formula & theory & remark & unrelaxed Wad [J/m²] \\
\hline
SrGa/a-SiO2 & ML-r2SCAN & a learned potential made the glass & 2.2 \\
largely disordered BePt/a-ZrO2, interfacial oxygen 7 nm⁻² & ML-r2SCAN & a learned potential made the glass & 4.2 \\
MoBi on amorphous SiO2 & ML-r2SCAN & a learned potential made the glass & 0.0 \\
crystalline MoZrN2/a-HfSiO4 & ML-r2SCAN & a learned potential made the glass & 1.6 \\
Ta3Bi/a-SiO2 & ML-r2SCAN & a learned potential made the glass & 0.3 \\
largely disordered BaRu/a-HfO2 & ML-r2SCAN & a learned potential made the glass & 2.7 \\
Si3V on amorphous Al2O3 & ML-r2SCAN & a learned potential made the glass & 1.3 \\
largely disordered NiSr/a-SiO2 & ML-r2SCAN & a learned potential made the glass & 2.7 \\
crystalline IrPt/a-HfO2, interfacial oxygen 4.5 nm⁻² & ML-r2SCAN & a learned potential made the glass & 1.9 \\
crystalline SiZr/a-HfSiO4 & ML-r2SCAN & a learned potential made the glass & 1.5 \\
BaSi/a-Al2O3 & ML-r2SCAN & a learned potential made the glass & 1.8 \\
Y3Sn on amorphous SiO2 & ML-r2SCAN & a learned potential made the glass & 2.6 \\